# Neural-network predictions

ML-r2SCAN+rVV10 with HSE06 band edges predicts that Bi$_2$S$_3$(100) contacted by Pt$_2$Te$_3$(0001) (remark: this method failed a lab check) has a Schottky barrier to the conduction band of 0.19 eV.